A fitted model's guesses for known or invented materials.

BaLaGe2 [Pmmn], neutral vacancy on the barium sublattice, μ_Ba at the Ba-rich limit
functional: ML-r²SCAN
E_f: 2.11 eV

Ta6Ti3Nb3V6W10 [F-43m]
functional: ML-r²SCAN
shear modulus: 66 GPa

K2NiMn(CO)6 [Fm-3m]
functional: ML-HSE
ion-clamped dielectric constant: 2.61

magnesium sulphide [R3m], nitrogen atom occupying a sulfur lattice site
functional: ML-r²SCAN with HSE06 band edges
remark: further charges may be stable
(0/-1) charge transition level above the VBM: 1.40 eV

Mg3Ta on a-SiO2
functional: ML-r²SCAN
remark: a learned potential made the glass
unrelaxed work of adhesion: 1.18 J/m2

HgGa4Sb4S [R3m]
functional: ML-r²SCAN
K0: 54 GPa

ErFeAs [P4/nmm]
functional: ML-r²SCAN
ωp: 1.88 eV

Al0.5625Ga0.4375As0.375Sb0.625/MgSe on In0.375Ga0.625Sb(001)
functional: ML-HSE06 with spin–orbit coupling
remark: this method failed a lab check
conduction-band edge of MgSe above that of Al0.5625Ga0.4375As0.375Sb0.625: 0.13 eV

Cd2GeSe4 [Pnma]
functional: ML-r²SCAN, quasi-harmonic to first order
r²SCAN orientation-averaged coefficient of linear thermal expansion at 300 K: 11.2 ppm/K

C10H17AuCuN6O [P-1]
functional: ML-HSE
predicted band gap: 3.74 eV

Th4Co3Sb8 [P-42m]
functional: ML-r²SCAN+rVV10
enthalpy of formation: -0.73 eV per atom

junction between Ga0.125Al0.875Sb and Ga0.5625Al0.4375Sb (substrate: GaSb(001))
functional: ML-HSE06 with spin–orbit coupling
remark: this method failed a lab check
conduction-band edge of Al0.4375Ga0.5625Sb above that of Al0.875Ga0.125Sb: -0.08 eV

AlAu on a-HfO2, with 7 interfacial O atoms per nm²
functional: ML-r²SCAN
remark: a learned potential made the glass
unrelaxed work of adhesion: 3.86 J/m2

Ba2SeF2 [P-3m1]
functional: ML-HSE
predicted band gap: 3.93 eV

AlN [P-1], (1-13) surface, from the bulk band edges
functional: ML-r²SCAN
ionisation energy: 5.82 eV

Si3Se5S [P42/m]
functional: ML-r²SCAN
electronic dielectric permittivity εel (r2SCAN meta-GGA): 4.39

HoGaBr6 [I-4c2]
functional: ML-r²SCAN+rVV10
K0: 13.5 GPa

GeS2 [I-42d], N on S's site
functional: ML-HSE
remark: further charges may be stable
(0/-1) charge transition level above the VBM: 1.17 eV

Co2MnO6 [P-1]
functional: ML-r²SCAN+U+rVV10
K0: 77 GPa

Al4C2TeS [P3m1]
functional: ML-rev-vdW-DF2
predicted band gap: 0.22 eV

Sr3Ir4Si4 [Immm], neutral vacancy on the strontium sublattice, μ_Sr at the Sr-rich limit
functional: ML-r²SCAN
E_f: 3.13 eV

c-BN(001) covered by Co3B
functional: ML-r²SCAN with HSE06 band edges
remark: this method failed a lab check
electron barrier height: 3.22 eV

junction between Sn0.125Ge0.875 and Ge0.75Si0.25 (substrate: Si0.375Ge0.625(001))
functional: ML-HSE06 with spin–orbit coupling
remark: this method failed a lab check
conduction-band edge of Si0.25Ge0.75 above that of Ge0.875Sn0.125: 0.07 eV

film of cubic ZrOS(110) on orthorhombic Y3Ge4(001)
functional: ML-r²SCAN+rVV10
remark: this method failed a lab check
ideal work of separation: 1.53 J/m2